According to ML-r²SCAN, Al2 Ba1 O6 Si1 (C2/c) has a modulus of rigidity (G) of 33 GPa. According to ML-r²SCAN+rVV10, the nickel germanide (001)/TaRu (110) interface (remark: this method failed a lab check) has an ideal work of separation of 3.6 J/m2. According to ML-r²SCAN+rVV10, the bismuth aluminum telluride BiAl3Te6 (P-1) has a modulus of rigidity (G) of 10 GPa. At the ML-r²SCAN level, the (0001) surface of NaCo9C6S6 (P-31m) shows a specific surface energy of 0.3 J/m2. According to ML-r²SCAN, the dilute limit of Si doping in face-centered cubic rhodium metal has an enthalpy of dissolution of the solute from its elemental form of -1.6 eV. At the ML-r²SCAN+rVV10 level, As–Se–S glass (14 at.% As, 58 at.% Se and 28 at.% S) (remark: a learned potential made the glass) shows a density of 3.7 g/cc. According to ML-r²SCAN with HSE06 band edges, a strontium substitutional on silver (Sr(Ag)) in Ag2 O7 P2 (C2/c) (remark: further charges may be stable) has a donor level (1+/0) above Ev of 1.4 eV. According to an ML model of the study of adsorption in HSE06+D4 (starting from r²SCAN+rVV10's structures), a (110) slab of strontium ruthenium vanadium oxide Sr2RuVO6 (I4/m) has an E_ads(C) from HSE06+D4 of 3.3 eV. According to ML-r²SCAN, a neutral nickel vacancy (V(Ni)) in Al1 Co5 Ir1 Ni1 Pt7 Sc1 (F-43m) (at the Ni-rich extreme) has an E_form of 0.8 eV. According to ML-r²SCAN, the (10-14) surface of Hf3MoMg2 (P-3m1) has a vacuum work function of 3.8 eV. According to ML-r²SCAN+rVV10 with HSE06 band edges, C2/m HgCdO2(100) on Imma Zn2SnO4(010) [spinel (110)], fit 3 has a VBO (HgCdO2 − Zn2SnO4) of 0.3 eV.